According to ML-HSE06 on a learned potential's paths, cesium vacancy migration in Cs₃Na₂SnP₃ (Cmce, No. 64) (ion charge: 3, path: the easiest) has a migration energy of 0.4 eV. At the ML-DFT-r2SCAN level, BaSrZn₄SiSb₃ (P4̄m2, No. 115) shows a bulk modulus of 52 GPa. At the ML-r2SCAN with hybrid band edges level, amorphous Zn0.7B0.3O0.7N0.3 on 4H-SiC (remark: a learned potential made the glass; this method failed a lab check) shows a ΔEc (Zn₀.₇B₀.₃O₀.₇N₀.₃ relative to 4H-SiC) of -0.7 eV. According to ML-r2SCAN+rVV10, As₂Se₃(010) grown on GaP(110) (remark: this method failed a lab check) has a W_sep of 0.4 J m-2. At the ML-DFT-r2SCAN level, Mg₆Ir₁₁B₆ (Pmmm, No. 47) shows a plasma energy of 3.7 eV. According to ML-r2SCAN+rVV10 with HSE06 band edges, PbS(110) deposited on CaGeN₂(101) has a VBM of PbS relative to CaGeN₂ of 1.0 eV. At the ML-r2SCAN+rVV10 level, P63/mmc Mo2GaC(0001) on I-42d AgGaS2(103) (remark: this method failed a lab check) shows a W_sep of 3.0 J m-2. At the ML-DFT-r2SCAN level, a fcc PrH₃(110) slab shows a surface energy γ of 0.7 J m-2.